Surrogate-model predictions

V3B4 (110) [Immm]/Tl2PtCl6 (100) [Fm-3m] / estimated r²SCAN+rVV10 (remark: this method failed a lab check: work of separation) / work of separation 0.69 J/m²
Ca-terminated CaTiO<sub>3</sub> (010) with an Al (111) overlayer / estimated r²SCAN+rVV10 (remark: this method failed a lab check: a work of adhesion's change between two substrates) / work of separation 1.12 J/m²
NdTe (100) [Fm-3m] on YH<sub>2</sub> (111) [Fm-3m] / estimated r²SCAN+rVV10 / work of separation 0.91 J/m²
CaMoO<sub>4</sub> (001) with a Sn (100) overlayer / estimated r²SCAN+rVV10 (remark: this method failed a lab check: a work of adhesion's change between two substrates) / work of separation 0.33 J/m²
Cmcm HfGe2(010) on Pm-3m ScF3(100) / estimated r²SCAN+rVV10 (remark: this method failed a lab check: work of separation) / work of separation 0.87 J/m²
PtSn<sub>2</sub> (111) [Fm-3m] on PtSn (10-11) [P6<sub>3</sub>/mmc] / estimated r²SCAN+rVV10 / work of separation 1.98 J/m²
Al<sub>4</sub>C<sub>3</sub> (0001) [R-3m] on Rb<sub>2</sub>Te (111) [Fm-3m] / estimated r²SCAN+rVV10 / work of separation 0.28 J/m²
Pd<sub>7</sub>Se<sub>2</sub> (10-1) [P2<sub>1</sub>/c] on Hf<sub>2</sub>Si (101) [I4/mcm] / estimated r²SCAN+rVV10 / work of separation 4.35 J/m²